Machine-learning estimates, not calculations

| compound | method | remark | result |
|---|---|---|---|
| hexagonal La10Si8O3(10-10) covered by hexagonal Ru(10-10) | ML-r²SCAN+rVV10 | - | work of separation (WoS) 3.9 J/m2 |
| Al3Sc(111)/GeO2(0001) (quartz structure) interface | ML-r²SCAN+rVV10 | this method failed a lab check: a work of adhesion's change between two substrates | interfacial cleavage energy 0.6 J/m2 |